Task: estimate the ML-HSE06 + SOC result for the junction between InxAl1−xN (x = 0.25) and AlxGa1−xN (x = 0.1875) on GaN(10−10).
Answer: estimated E_g(Al0.1875Ga0.8125N) 3.52 eV

Task: estimate the ML-HSE06 + SOC result for the junction between Hg0.375Cd0.5Mg0.125S0.1875Se0.25Te0.5625 and AlxGa1−xAs (x = 0.5) on InP(001).
Answer: estimated E_g(Al0.5Ga0.5As) 1.45 eV